Formula, Symmetry, System, Theory, Remark, Result
C7H5Br2NS, No. 14, -, ML-HSE06, -, predicted bandgap 3.83 eV
junction between Ga0.6875In0.3125P and Al0.1875Ga0.8125As0.8125P0.1875 on a (001) InP substrate, -, -, ML-HSE06 with spin–orbit coupling, this method failed a lab check, barrier height for holes going from In0.3125Ga0.6875P to Al0.1875Ga0.8125As0.8125P0.1875 -0.20 eV
crystalline Au3Al/ZrO2 interface, -, -, ML-r2SCAN, a learned potential made the glass, ideal work of separation with unrelaxed surfaces 1.54 J m⁻²
C11H17ClO2, P-1, -, ML-r²SCAN+rVV10, -, mh 11.9 m0
"P63/m Nb3S4(10-10) on Pnma SrSnO3(101), fit 2", -, -, ML-r²SCAN+rVV10 with HSE06 band edges, this method failed a lab check, n-SBH 0.03 eV
1L WSSe (Se side down) contacted by Cu(100), -, -, ML-r²SCAN+rVV10, -, work of separation without relaxation 0.83 J m⁻²
beta-ZnOHCl, -, (100) face, ML-r2SCAN, -, IP 7.26 eV
RhNi2FeN, No. 123, (201) face, ML-r2SCAN, -, work function Φ 4.86 eV
"cubic GaP(110) on tetragonal SnO2(101), lattice match 3", -, -, ML-r²SCAN+rVV10 with HSE06 band edges, -, barrier height for holes going from GaP to SnO2 2.25 eV
amorphous K51Zr49, -, -, ML-r2SCAN, a learned potential made the glass, gravimetric density 3.47 g/cm^3
cubic LiBr(100) on a rhombohedral Ni3C(01-12) substrate, -, -, ML-r²SCAN+rVV10, this method failed a lab check, work of separation per unit area 1.10 J m⁻²
Al26BP27, No. 216, (110) face, ML-RPBE, -, energy of hydrogen adsorption with the revised Perdew–Burke–Ernzerhof (RPBE) functional 0.30 eV
junction between SrSn0.75Zr0.25O3 and SrZrO3 on a (001) PbSnO3 substrate, -, -, an ML model of a dielectric-dependent hybrid with spin–orbit coupling, this method failed a lab check, barrier height for electrons going from SrZr0.25Sn0.75O3 to SrZrO3 0.68 eV
ordered CaI0.75Br0.5Cl0.75, No. 156, "point defect V_Br, under the most favorable growth conditions for the defect", ML-r²SCAN+rVV10 with HSE06 band edges, further charges may be stable, formation energy with the Fermi level at midgap 0.44 eV
amorphous Al53As47 oxide, -, -, an ML model of a learned potential, -, specific mass 3.28 g/cm^3
calcium-tungsten glass (54 at.% Ca and 46 at.% W), -, -, ML-r2SCAN, a learned potential made the glass; the modulus is about 15% above a fully relaxed glass's, E-modulus 33.9 GPa